Surrogate-model predictions

At the estimated HSE06 level, Ga on the Si site paired with Pd substituting for Si in silicon shows a complex binding energy, Ga_Si(-1) + Pd_Si(+1) → Ga_Si–Pd_Si(0) of 0.8 eV.
According to ML-predicted HSE06, B on Zn's site next to Cl on Se's site in zinc-blende ZnSe (F-43m) (remark: shallow levels aren't counted) has a E_C − ε(+2/0) of 0.64 eV.
At the ML-estimated HSE06 level, diffusing C interstitials carrying total charge -2 in Si3N4 (P63/m) (β-phase) shows a kinetic barrier to long-range diffusion of 1.07 eV.
According to ML-predicted r2SCAN, substitutional S on the O sublattice diffusing with a O vacancy [+2] in Y2O3 (Ia-3) (bixbyite) has a migration barrier of 1.91 eV.
At the surrogate HSE06 level, a nearest-neighbor pair of an extra, interstitial potassium atom and sulfur on the nitrogen site in BN (F-43m) (remark: shallow levels aren't counted) shows a +2/0 charge-state transition energy above the VBM of 5.37 eV.
According to estimated HSE06, interstitial Br atoms [-1] in Ge (diamond-cubic) has a rate-limiting migration barrier of 1.21 eV.
According to ML-predicted HSE06, Be occupying one Ga site directly beside an interstitial Ga atom in wurtzite GaN has an energy lowering upon pairing, Be_Ga(-1) + Ga_i(+1) → Be_Ga–Ga_i(0) of 2.3 eV.
At the surrogate HSE06 level, interstitial P atoms, q = +3 in In2O3 (Ia-3) (bixbyite) shows a diffusion barrier of 1.66 eV.
At the ML-HSE06 level, the F_C-Pt_C complex in 4H-SiC (remark: shallow levels aren't counted) shows a location of ε(+1/0) above the valence band edge of 1.91 eV.
According to ML-predicted HSE06, Sr at a Ga site beside Cu in place of one Ga atom in zinc-blende GaAs has a binding energy (positive if they attract) (Cu_Ga(0) + Sr_Ga(0) → Cu_Ga–Sr_Ga(0)) of 0.55 eV.
At the ML-predicted HSE06 level, a complex of Br on the P site and a Be interstitial in zinc-blende GaP (remark: shallow levels aren't counted) shows a transition level above valence band (+2/+1) of 1.51 eV.
At the estimated HSE06 level, mobile interstitial Zr in charge state +1 in AlAs (F-43m) (zinc-blende) shows a hopping barrier for long-range diffusion of 2.24 eV.